formula & symmetry & system & functional & result \\
\hline
WRu$_{6}$In$_{5}$ & No. 65 & (010) surface plane & ML-RPBE & RPBE adsorption energy of OH 0.3 eV \\
Ra$_{6}$Y$_{2}$Al$_{4}$O$_{15}$ & No. 13 & (013) surface plane & an ML model of the study of adsorption in HSE06 (starting from r2SCAN's structures) & HSE06 ΔE$_{ads}$(F) -1.0 eV \\
RbAgNi$_{2}$V$_{2}$O$_{8}$ & No. 11 & (001) surface plane & ML-RPBE & ΔE_N (RPBE) 3.0 eV \\
Zr$_{4}$BS$_{3}$ & No. 65 & (010) surface plane & an ML model of the study of adsorption in HSE06+D4 (starting from r2SCAN's structures) & ΔE_H* (HSE06+D4) -0.4 eV \\
PdSbSi & No. 198 & (100) surface plane & ML-r²SCAN & r2SCAN E$_{ad}$(CO) -0.4 eV \\
LuYAsTe & No. 129 & (001) surface plane & ML-r²SCAN & ΔE_H* (r2SCAN) 0.4 eV \\
VRhSb & No. 216 & (110) surface plane & ML-r²SCAN & ΔE_H* (r2SCAN) -0.5 eV \\
ScSbS$_{3}$ & No. 14 & (100) surface plane & an ML model of the study of adsorption in HSE06+D4 (starting from r2SCAN+rVV10's structures) & ΔE_H* (HSE06+D4) 0.7 eV \\
Ga$_{2}$Te$_{3}$ (gallium sesquitelluride) & No. 136 & (103) surface plane & an ML model of the study of adsorption in HSE06+D4 (starting from r2SCAN's structures) & ΔE_H* (HSE06+D4) 0.4 eV \\
BaZn2GaSi & I4mm & (101) surface & ML-r²SCAN & r2SCAN E$_{ad}$(NH$_{3}$) -0.7 eV \\
Sc$_{3}$InC & No. 221 & (100) surface plane & an ML model of the study of adsorption in HSE06 (starting from r2SCAN's structures) & energy of adsorption of CO from the Heyd–Scuseria–Ernzerhof (HSE06) functional -3.3 eV \\
ScCr$_{3}$B & No. 221 & (100) surface plane & ML-RPBE & ΔE_H (RPBE) -0.8 eV \\
Ni4Al3Si & P4/mmm & (110) surface & an ML model of the study of adsorption in HSE06 (starting from r2SCAN's structures) & HSE06 ΔE$_{ads}$(O) -0.5 eV \\
Co$_{2}$ZrSi Heusler alloy & - & (110) surface plane & ML-RPBE & ΔE_N (RPBE) -1.6 eV \\
TaCo$_{3}$Si$_{4}$ & No. 189 & (0001) surface plane & ML-r²SCAN & r2SCAN E$_{ad}$(NH$_{3}$) -1.3 eV \\
YRh2Hg & P4/mmm & (100) surface & an ML model of the study of adsorption in HSE06+D4 (starting from r2SCAN's structures) & ΔE_O* (HSE06+D4) -0.5 eV \\